# Neural-network predictions for materials that may not exist (not first-principles results)

Within ML-PBEsol, the (011) Y6Ni2Rh surface (Immm) is found to have an E_surf of 1.2 J/m².

the (10-1) Ba3Ge4P6 surface (P21/m) was studied in ML-r²SCAN, where its E_surf equals 0.5 J/m².

Within ML-r²SCAN, the (100) AlO surface (Imm2) is found to have an E_surf of 1.3 J/m².

Within ML-r2SCAN+rVV10, the (110) Ge2TeO surface (Pm) is found to have an E_surf of 0.3 J/m².